C₃₀H₄₄N₂O₄ (P1̄, #2), (010) slab, from the bulk band edges
functional: ML-HSE
VBM depth below vacuum: 5.3 eV

Ag2BeSnSe4 (I-4), (100) surface, from the bulk band edges
functional: ML-r²SCAN
VBM depth below vacuum: 6.0 eV